Estimates from a network trained on simulations for real and hypothetical materials:

Compound	Space group	Case	Functional	Median lifetime (heat carriers) [ps]
CdK16O2S14Zn7	P-1, #2	T/K = 300	ML-r2SCAN	6.6